{"formula": "YCSeGe2", "sg": "P3m1", "xc": "ML-r2SCAN", "reflectance at a wavelength of 550 nm [%]": 35}
{"formula": "RhPtSb₂", "sg": "P3̄m1", "xc": "ML-r2SCAN", "imaginary part of the interband dielectric function at 5 eV": 9}